Output of a DFT surrogate for materials that may not exist.

ML-r2SCAN+rVV10 predicts that trigonal Er2O2Se(01-11) grown on monoclinic HfSe3(001) (remark: this method failed a lab check) has a separation work of 0.40 J m-2.
ML-r2SCAN+rVV10 predicts that cubic Na2Se(111) grown on rhombohedral InF3(0001) (remark: this method failed a lab check) has a separation work of 0.97 J m-2.
ML-r2SCAN+rVV10 gives tetragonal Ga2AsP(100) [zincblende (110)] grown on tetragonal PrOBr(001) (remark: this method failed a lab check) a separation work of 0.24 J m-2.
ML-r2SCAN+rVV10 gives Fm-3m PbSe(111) on R-3m KBiS2(10-14) (remark: this method failed a lab check) a separation work of 0.39 J m-2.
ML-r2SCAN+rVV10 gives orthorhombic BeSiN2(010) grown on trigonal CuScS2(11-20) (remark: this method failed a lab check) a separation work of 1.18 J m-2.
ML-r2SCAN+rVV10 gives tetragonal InGaP2(001) [zincblende (100)] grown on perovskite NdScO3(100) (remark: this method failed a lab check) a separation work of 1.09 J m-2.
ML-r2SCAN+rVV10 predicts that tetragonal TiAlN2(001) [rock salt (100)] grown on cubic GeTe(111) (remark: this method failed a lab check) has a separation work of 1.28 J m-2.
ML-r2SCAN+rVV10 predicts that hexagonal Hf5Ge3(0001) grown on orthorhombic Al4CO4(010) (remark: this method failed a lab check) has a separation work of 2.02 J m-2.
ML-r2SCAN+rVV10 gives tetragonal BaTiO3(210) grown on hexagonal WSe2(0001) (remark: this method failed a lab check) a separation work of 0.43 J m-2.
ML-r2SCAN+rVV10 gives rhombohedral LiTaO3(11-20) grown on orthorhombic ScAlN2(010) [wurtzite (10-10)] (remark: this method failed a lab check) a separation work of 2.20 J m-2.
ML-r2SCAN+rVV10 predicts that rhombohedral BaSnF6(10-10) grown on tetragonal ZnCN2(100) (remark: this method failed a lab check) has a separation work of 0.53 J m-2.
ML-r2SCAN+rVV10 predicts that cubic LaH2(110) grown on hexagonal SrCuAs(0001) (remark: this method failed a lab check) has a separation work of 1.19 J m-2.
ML-r2SCAN+rVV10 gives bcc Na(110) grown on tetragonal Nd2O2Te(103) (remark: this method failed a lab check) a separation work of 0.60 J m-2.
ML-r2SCAN+rVV10 gives Fd-3m C(100) on Pnma BaCeO3(010) (remark: this method failed a lab check) a separation work of 1.97 J m-2.
ML-r2SCAN+rVV10 predicts that hexagonal Sr(0001) grown on cubic AlAs(110) (remark: this method failed a lab check) has a separation work of 1.38 J m-2.
ML-r2SCAN+rVV10 predicts that cubic CsH(110) grown on cubic InP(100), lattice match 2 (remark: this method failed a lab check) has a separation work of 1.02 J m-2.
ML-r2SCAN+rVV10 predicts that Im-3m Cr(100) on P63/mmc Ru(0001) (remark: this method failed a lab check) has a separation work of 4.21 J m-2.
ML-r2SCAN+rVV10 gives cubic RuSi(110) grown on cubic BaZrO3(100) (remark: this method failed a lab check) a separation work of 1.52 J m-2.
ML-r2SCAN+rVV10 predicts that orthorhombic ScGe(001) grown on cubic CsBr(110) (remark: this method failed a lab check) has a separation work of 0.49 J m-2.
ML-r2SCAN+rVV10 predicts that bcc Cr(100) grown on hexagonal NbAu2(10-11) (remark: this method failed a lab check) has a separation work of 3.29 J m-2.
ML-r2SCAN+rVV10 gives cubic AgBr(110) grown on Ta2O3(01-12) (R-3c), lattice match 2 (remark: this method failed a lab check) a separation work of 1.30 J m-2.
ML-r2SCAN+rVV10 gives P-62m Pd2Ge(10-10) on P42/nmc ZrO2(100), fit 2 (remark: this method failed a lab check) a separation work of 1.31 J m-2.
ML-r2SCAN+rVV10 gives hexagonal Mg(0001) grown on cubic CdS(110) (remark: this method failed a lab check) a separation work of 0.90 J m-2.
ML-r2SCAN+rVV10 gives tetragonal WSi2(001) grown on tetragonal InGaSb2(001) [zincblende (100)] (remark: this method failed a lab check) a separation work of 1.53 J m-2.